Machine-learning estimates, not calculations

1. zinc-blende BAs, Ca_B bound to a nearest-neighbour B vacancy in charge state +2: ML-r2SCAN activation energy for migration 3.53 eV
2. MgO (Fm-3m), P interstitial with charge +1, rock-salt: ML-estimated HSE06 migration energy 1.5 eV
3. Cu2O, interstitial Mn atoms with charge 0, cuprite: estimated r2SCAN energy barrier for diffusion (excluding formation) 0.47 eV
4. GaP, interstitially diffusing Mn in the +3 charge state, zinc-blende: ML-r2SCAN migration enthalpy 1.12 eV
5. Si2N2O (Cmc21), Sn migration by the interstitial mechanism, orthorhombic, charge +4: estimated HSE06 diffusion barrier 1.51 eV
6. Si, mobile interstitial Ga in charge state +3, diamond-cubic: ML-r2SCAN migration barrier 1.02 eV
7. InP, Se_P–V_P complex in the +1 charge state, zinc-blende: estimated r2SCAN migration enthalpy 2.23 eV
8. CaF2 (Fm-3m), Br(i) carrying total charge -1, fluorite-type: ML-estimated HSE06 energy barrier for diffusion (excluding formation) 0.86 eV
9. ZrO2, Ag_i in charge state 0, monoclinic: ML-estimated r2SCAN migration energy 2.03 eV
10. SiC, Cd_C–V_C complex [0], 3C: estimated HSE06 activation energy for migration 5.83 eV
11. ZnO (P63mc), interstitial Zr in the +2 charge state, wurtzite: ML-predicted r2SCAN hopping barrier for long-range diffusion 1.05 eV
12. GaAs (F-43m), Ta_Ga–V_Ga complex in charge state -2, zinc-blende: ML-predicted r2SCAN migration barrier 2.06 eV
13. In2O3 (Ia-3), diffusing Mo interstitials [+6], bixbyite: ML-predicted HSE06 activation energy for migration 1.68 eV
14. β-Ga2O3, substitutional C on the O sublattice diffusing with a O vacancy in the +2 charge state: ML-estimated r2SCAN rate-limiting migration barrier 2.36 eV
15. TiSi2, Co_Si bound to a nearest-neighbour Si vacancy, C54: surrogate r2SCAN energy barrier for diffusion (excluding formation) 1.15 eV
16. rhombohedral LiTaO3, W(i), q = +4: estimated r2SCAN rate-limiting migration barrier 2.12 eV
17. ZnSe, Te_Se + V_Se complex carrying total charge +2, zinc-blende: surrogate HSE06 migration barrier 1.84 eV
18. SrTiO3, substitutional N on the O sublattice diffusing with a O vacancy with charge +3, tetragonal: ML-r2SCAN hopping barrier for long-range diffusion 1.09 eV
19. α-Al2O3, Ag(i) carrying total charge 0: ML-estimated HSE06 activation energy for migration 1.31 eV
20. polar orthorhombic HfO2, Mn(i) carrying total charge +2: ML-predicted HSE06 energy barrier for diffusion (excluding formation) 2.92 eV
21. HfSiO4 (I41/amd), Cl migration by the interstitial mechanism, zircon-type, charge +3: ML-r2SCAN activation energy for migration 1.35 eV
22. β-Si3N4, Hf on interstitial sites carrying total charge 0: ML-predicted r2SCAN migration barrier 0.65 eV
23. BeO, vacancy-assisted S on O sites (with V_O) in charge state +2, wurtzite: estimated r2SCAN migration barrier 2.57 eV